ML-r2SCAN+rVV10 predicts that RbAu2I6BrCl6 (space group Imm2) has an effective mass of electrons of 0.7 m0.